* NbMo3Mn8 (P3m1): ML-DFT-r2SCAN K/G 1.163
* NbVMoRu (#99): ML-DFT-r2SCAN K/G 2.48
* CaLaGa8Si7Ir15 (Cmm2): ML-DFT-r2SCAN K/G 2.21
* Fe7Mo10Ru7 (#12): ML-DFT-r2SCAN K/G 2.36